Estimates, from a fitted model

Each compound, then its ML-estimated band gap [eV]
YbBiW2O9 is 3.65
P212121 Rb2ZnGe3Se8 is 2.24
Li2AsHO4 is 5.77
LaMnP0.15As0.85O is 1.02
NbCoPS5 is 1.14
Mg0.98Cd0.02I2 is 4.87
CuIn0.62Ga0.38Se2 is 1.21
AgAlMg2S4 is 3.52
La0.5Y0.5H3 is 2.26
AgNb2OS10 is 1.55
Gd0.75Ho0.25H2NO5 is 4.88
CoNa3Se3 is 1.34
Mg2.85Ca0.15N2 (Ia-3, cubic) is 3.00
Pb0.999Ca0.001SiO3 is 4.25
CuF4Li2 (I4/mmm, tetragonal) is 4.08
ErO3Y is 5.80
Ti0.92W0.08Cl2 is 1.90
HSn2Br5 is 3.31
Ga0.6B0.4P (F-43m, cubic) is 2.07
I2O7 is 3.11
C2Na3O7Pr is 5.44
AgInMn2Te4 is 1.57
LaNdO6W is 3.78
Mg0.95Cd0.05S is 4.92
NaTa0.96V0.04O3 is 3.76
KSmSe2 is 2.95
Nb0.63Al0.37N is 1.32
Na2Si2Te6Zn is 1.76
ErMo2O9Sc is 3.39
HfS1.89Te0.11 is 1.41
ClIr2Nd5O10 is 2.26
K2Zn3O4 is 3.38